# Neural-network predictions for materials that may not exist (not first-principles results)

With an ML model of the study of adsorption in HSE06+D4 (starting from r²SCAN's structures), we obtain for the Na$_{14}$Ho$_{13}$F$_{53}$ (-212) surface in P1 an energy of adsorption of CO from the D4-corrected HSE06 hybrid functional of -0.56 eV.

With ML-RPBE, we obtain for the Ta$_{7}$Mo (110) surface in Im-3m a DFT (RPBE) adsorption energy for H* of -0.86 eV.

Calculations on the (110) surface of Ti2CaAs3 in P-4m2 with ML-RPBE yield a RPBE adsorption energy of CO of -0.92 eV.

With ML-RPBE, we obtain for the Pt$_{2}$NbOs$_{9}$ (0001) surface in R-3m a DFT (RPBE) adsorption energy for H* of -0.24 eV.